Surrogate-model predictions.

AlN(10-10) [P63mc] with an AuSn4(010) [Ccce] overlayer by ML-r2SCAN+rVV10 (remark: this method failed a lab check) => separation work 1.3 J/m2
Nb4O11Zr2 (P-1, triclinic), Zr vacancy defect (Vac_Zr) by ML-HSE06 hybrid DFT (remark: further charges may be stable) => (+1/0) donor level above the valence band 0.3 eV
AgBr19Rb4SSn8 (P1, triclinic) by ML-HSEsol => high-frequency dielectric constant 4.5
Td-WTe2/ML TiS3 by ML-r2SCAN+rVV10 => unrelaxed work of separation W_sep 0.3 J/m2
AsPd2 (Cmc21, orthorhombic), (100) face by ML-RPBE => ΔE_ads(CO) at the RPBE level -0.9 eV
SrSbF5 (Cc) by ML-r2SCAN meta-GGA => high-frequency dielectric constant 2.4
Cd7SnTe8 (R3m, rhombohedral), Sn on the Cd site (Sn_Cd), at the chemical potential limit most favorable to the defect by ML-r2SCAN+rVV10 with HSE06 band edges (remark: further charges may be stable) => formation energy (E_F = E_g/2) 0.6 eV
As2Nd3Sc3Te (Pm, monoclinic) by ML-r2SCAN+rVV10 => formation energy -1.1 eV/atom
a-Ge0.14As0.21S0.65 by ML-HSE06 hybrid DFT (remark: a learned potential made the glass) => estimated electronic band gap ignoring tail states 3.0 eV
Ca3Mn on amorphous HfO2 with 4.5 O/nm² between them by ML-r2SCAN meta-GGA (remark: a learned potential made the glass; this method failed a lab check) => effective gate work function φ_m,eff 3.3 eV
β-Al1.25Ga0.75O3/β-Al0.25In0.25Ga1.5O3 heterostructure (substrate: β-Ga2O3(−201)) by an ML model of a dielectric-dependent hybrid with spin–orbit coupling (remark: this method failed a lab check) => E_c(β-Al0.25In0.25Ga1.5O3) - E_c(β-Al1.25Ga0.75O3) -0.9 eV
TeO2(110) [P41212] with a HoHg(110) [Pm-3m] overlayer by ML-r2SCAN+rVV10 (remark: this method failed a lab check) => separation work 3.8 J/m2